Machine-learning estimates, not calculations

ML-r2SCAN+rVV10 run on Fe(100) on Lu2O3(100) (remark: this method failed a lab check: work of separation) finished: W_sep = 1.09 J m-2
ML-r2SCAN+rVV10 run on CuInO2(11-20) on KMgF3(110) finished: W_sep = 0.58 J m-2
ML-r2SCAN+rVV10 run on monoclinic MoTe2(001) on Au(110) finished: W_sep = 1 J m-2
ML-r2SCAN+rVV10 run on P63/mmc Hf2S(10-10) on R-3m RbTmO2(0001) (remark: this method failed a lab check: work of separation) finished: W_sep = 0.35 J m-2
ML-r2SCAN+rVV10 run on Ni3B(001) on W2C(010) finished: W_sep = 5.09 J m-2
ML-r2SCAN+rVV10 run on FeAs2(101) on BaZnO2(01-12) finished: W_sep = 1.3 J m-2